Surrogate-model predictions

Pm-3n Mo3Si(110) on R-3m PtTe(0001) by ML-estimated r2SCAN+rVV10 → work of separation 2.5 J/m²
ZrSi(010)/La2Hf2O7(110) interface by ML-estimated r2SCAN+rVV10 (remark: this method failed a lab check: work of separation) → work of separation 0.9 J/m²
SrHg(111)/Ge(110) interface by ML-estimated r2SCAN+rVV10 (remark: this method failed a lab check: work of separation) → work of separation 1.7 J/m²
Co2Si(100)/Ba2ZrS4(001) interface by ML-estimated r2SCAN+rVV10 (remark: this method failed a lab check: work of separation) → work of separation 1.9 J/m²
NbSe2(0001)/CsS(011) interface by ML-estimated r2SCAN+rVV10 (remark: this method failed a lab check: work of separation) → work of separation 0.4 J/m²
WB(001)/BaH2(100) interface by ML-estimated r2SCAN+rVV10 (remark: this method failed a lab check: work of separation) → work of separation 2 J/m²
P4/mmm FeNi(101) on Fd-3m HfMo2(110) by ML-estimated r2SCAN+rVV10 → work of separation 4.2 J/m²
Rh(111)/Cu2GeTe3(101) interface by ML-estimated r2SCAN+rVV10 → work of separation 2.5 J/m²
cubic La(110)/Ir3Si(110) interface by ML-estimated r2SCAN+rVV10 → work of separation 4.5 J/m²
Ti2GaC(10-10)/Nb3B4(001) interface by ML-estimated r2SCAN+rVV10 → work of separation 4.2 J/m²
Cmmm Nb5B6(010) on P63/mmc Ta2AlC(0001) by ML-estimated r2SCAN+rVV10 → work of separation 5.2 J/m²
P-3m1 Sc2C(0001) on Pm-3n V3Si(111) by ML-estimated r2SCAN+rVV10 → work of separation 3.1 J/m²
NiTe2(0001)/Ag(110) interface by ML-estimated r2SCAN+rVV10 → work of separation 1.2 J/m²
Ta2C(10-10)/Ti2GaN(0001) interface by ML-estimated r2SCAN+rVV10 → work of separation 5.9 J/m²
P63/mcm Ta5N6(0001) on Fm-3m Ca(111) by ML-estimated r2SCAN+rVV10 → work of separation 2.1 J/m²
Cmcm Zr3AlN(001) on F-43m InP(110) by ML-estimated r2SCAN+rVV10 (remark: this method failed a lab check: work of separation) → work of separation 2.2 J/m²